Task: estimate the ML-r2SCAN+rVV10 result for Rb2OsO2Br4 (space group No. 139).
Answer: mh* 1.90 mₑ

Q: What does ML-r2SCAN+rVV10 give for Ba3SiAs4 (space group No. 62)?
A: The mh* is 0.84 mₑ.

Q: What does ML-r2SCAN+U give for KCo(CO3)2 (space group R-3)?
A: The mh* is 5.7 mₑ.

Q: What does ML-r2SCAN+U give for Cu9V4O18Cl2 (space group P-1)?
A: The mh* is 7.5 mₑ.

Task: estimate the ML-r2SCAN result for CsRbZn2CoPdF10 (space group No. 2).
Answer: mh* 11.6 mₑ

Task: estimate the ML-r2SCAN+rVV10 result for V12H10Cl3NO3Se (space group No. 11).
Answer: mh* 11.4 mₑ

Q: What does ML-r2SCAN+rVV10 give for P2H6MnCl2N10 (space group No. 14)?
A: The mh* is 16.6 mₑ.

Q: What does ML-r2SCAN+rVV10 give for RbNaCeTe3 (space group No. 141)?
A: The mh* is 1.97 mₑ.

Task: estimate the ML-r2SCAN+rVV10 result for BaGe7N10 (space group C2221).
Answer: mh* 3.08 mₑ

Task: estimate the ML-r2SCAN+rVV10 result for SrCa(O2)2 (space group No. 123).
Answer: mh* 1.91 mₑ

Q: What does ML-r2SCAN+rVV10 give for H5Se7Br9O7 (space group No. 6)?
A: The mh* is 2.83 mₑ.

Q: What does ML-r2SCAN give for RaSi3Ag2S7 (space group No. 8)?
A: The mh* is 1.88 mₑ.

Task: estimate the ML-r2SCAN+rVV10 result for CH6F6N3P (space group No. 166).
Answer: mh* 7.5 mₑ

Task: estimate the ML-HSE06 result for MgTiCr4Pb3O12 (space group No. 123).
Answer: mh* 1.58 mₑ

Q: What does ML-r2SCAN give for Zn3PoO4I2 (space group No. 38)?
A: The mh* is 1.26 mₑ.

Q: What does ML-r2SCAN+rVV10 give for C15H10Br2ClHgN3O (space group P-1)?
A: The mh* is 5.1 mₑ.